All results below come from a machine-learned surrogate that estimates what the named method would give; none is a calculation or measurement. Some random noise has been added.

We consider the Au_Al substitutional defect and an interstitial N atom side by side in LaAlO3 (R-3c) (remark: all defects neutral), for which the ML-predicted HSE06 defect-pair binding energy is 1.4 eV.
Applied to the defect formed when a single As vacancy captures N at an interstitial site in GaAs (F-43m) (remark: all defects neutral), ML-predicted HSE06 gives the pair binding energy as about 4.2 eV.
This section concerns substitutional O on the P site next to the Bi-on-P substitution in zinc-blende GaP, whose complex binding energy (sum of the two neutral formation energies minus that of the neutral pair) in ML-predicted HSE06 is 0.4 eV.
Note on Fe at an interstitial site next to the H-on-Te substitution in zinc-blende ZnTe: pair binding energy (neutral charge states, negative if unbound) with ML-predicted HSE06 is 1.6 eV.
Using ML-predicted HSE06, we find that the neutral-pair binding energy for a single Sc interstitial next to substitutional W on the Al site in θ-Al2O3 is about 0.3 eV.
The ML-predicted HSE06 functional places the binding energy (energy released when two neutral defects form a neutral pair) for a single Ti atom replacing Hf paired with the O monovacancy at nearest-neighbour distance in HfSiO4 at 0.0 eV.
For the defect binding energy (pair and separate parts all uncharged, positive means bound) of the S_O substitutional defect immediately neighbouring the vanadium-on-Al substitution in Al2O3 (C2/m), ML-predicted HSE06 yields about -0.5 eV.
Evaluating the defect binding energy (pair and separate parts all uncharged, positive means bound) for the first-neighbour pair formed by Be occupying one Cd site and Ba substituting for Cd in zinc-blende CdTe with ML-predicted HSE06 gives about 0.7 eV.
